Machine-learning estimates, not calculations

ML-predicted HSE06 gives interstitially diffusing S carrying total charge -2 in wurtzite ZnO a migration barrier of 1.09 eV.
surrogate HSE06 predicts that a complex of substitutional aluminum on the zirconium sublattice and an extra, interstitial cobalt atom in monoclinic ZrO2 (space group P21/c) has a binding energy of the complex formed via Al_Zr(-1) + Co_i(+1) → Al_Zr–Co_i(0) of 0.86 eV.
ML-HSE06 gives Ge on Ti's site next to W on Sr's site in tetragonal SrTiO3 (space group I4/mcm) (remark: shallow levels aren't counted) a thermodynamic charge transition level (+3/+2) from the valence band of 2.22 eV.
ML-HSE06 predicts that Li on Si's site next to a vacancy of Si in β-Si3N4 (remark: shallow levels aren't counted) has a thermodynamic charge transition level (-2/-3) from the valence band of 2.42 eV.
estimated r2SCAN predicts that Fe atom at an interstitial site with charge 0 in rutile TiO2 has an activation energy for migration of 0.65 eV.
estimated r2SCAN predicts that the Nb_La-V_La pair with charge -1 in hexagonal La2O3 has a hopping barrier for long-range diffusion of 2.07 eV.
ML-estimated HSE06 predicts that the B_Al-Ba_Al complex in wurtzite AlN has a binding energy at E_F = the conduction band's bottom of 0.81 eV.
ML-HSE06 predicts that substitutional Cu on the Hf sublattice paired with Sc in place of one Hf atom in monoclinic HfO2 (space group P21/c) (remark: shallow levels aren't counted) has a +1/0 thermodynamic level below the CBM of 5.16 eV.
surrogate HSE06 predicts that Hf on In's site next to La on In's site in bixbyite In2O3 (remark: shallow levels aren't counted) has a transition level above valence band (+2/+1) of 0.12 eV.
ML-predicted HSE06 predicts that S on the O site beside C substituting for Be in bromellite (BeO) (remark: shallow levels aren't counted) has a transition level above valence band (-4/-5) of 9.56 eV.
estimated HSE06 predicts that diffusing P interstitials with charge +3 in HfZrO4 (ordered ferroelectric) has a hopping barrier for long-range diffusion of 1.49 eV.
estimated r²SCAN predicts that vacancy-mediated vanadium diffusion on the Au sublattice in fcc gold (space group #225) has a migration barrier of 0.69 eV.